Ca6Zr21Ta7N41 (space group P-42c)
functional: ML-r2SCAN
Drude plasma frequency: 2.64 eV

trigonal praseodymium oxyselenide (Pr<sub>2</sub>O<sub>2</sub>Se) (space group P-3m1, trigonal)
functional: ML-r2SCAN
remark: without LO-TO splitting
highest phonon wavenumber at q = 0 (without LO–TO splitting): 411 1/cm

a-Al<sub>2</sub>O<sub>3</sub> with a BiRu metal gate, interfacial oxygen 4.5 nm⁻²
functional: ML-r2SCAN
remark: a learned potential made the glass; this method failed a lab check
effective metal work function: 4.91 eV

triclinic MgGa<sub>2</sub>Te<sub>3</sub>S (space group P1, triclinic)
functional: ML-r²SCAN+rVV10
effective mass (holes): 0.68 m₀

Al2SiTe (space group I-42d)
functional: ML-r2SCAN
r2SCAN high-frequency relative permittivity: 9.8

monoclinic Ta<sub>2</sub>V<sub>4</sub>O<sub>13</sub> (space group C2/m, monoclinic), Ta-site W
functional: ML-HSE06
remark: further charges may be stable
acceptor level (1-/0) above E<sub>v</sub>: 2.34 eV

hexagonal V<sub>4</sub>ZnGaC<sub>2</sub> (space group P-6m2, hexagonal)
functional: ML-r2SCAN
K<sub>0</sub>: 181 GPa

LaOBr(001) (P4/nmm) on BaSe<sub>3</sub>(001) (P-42<sub>1</sub>m)
functional: ML-r²SCAN+rVV10
remark: this method failed a lab check
work of separation W<sub>sep</sub>: 0.24 J/m²

melt-quenched amorphous (SrO)<sub>0.66</sub>(SiO<sub>2</sub>)<sub>0.293</sub>(Ta<sub>2</sub>O<sub>5</sub>)<sub>0.047</sub>
functional: ML-r2SCAN
remark: a learned potential made the glass
estimated bandgap energy with band tails included: 3.92 eV

SrPt2Ga5 (space group Immm)
functional: ML-r2SCAN
estimated band-gap energy: 0.00 eV

AgZnPS4 (space group Pna21), Cl on S's site
functional: ML-HSE06
remark: further charges may be stable
acceptor level (1-/0) above E<sub>v</sub>: 1.81 eV

hexagonal CaAl<sub>2</sub>Si<sub>2</sub> (space group P6<sub>3</sub>/mmc, hexagonal), (10-10) face
functional: ML-RPBE
H adsorption energy (RPBE): -0.13 eV

F in Pd at 850 K
functional: ML-r2SCAN
Gibbs free energy of grain boundary segregation: -0.67 eV

orthorhombic Na<sub>4</sub>Ba<sub>2</sub>SrAs<sub>4</sub> (space group Immm, orthorhombic)
functional: ML-r²SCAN+rVV10
shear modulus: 24.8 GPa

In/GaSb(001)
functional: ML-r2SCAN
interface energy per unit area: 0.21 J/m²

Pm-3m PrMg(100) on R-3m CuInO2(01-12)
functional: ML-r²SCAN+rVV10 with HSE06 band edges
remark: this method failed a lab check; 4f levels left out
Schottky barrier height for electrons: 0.01 eV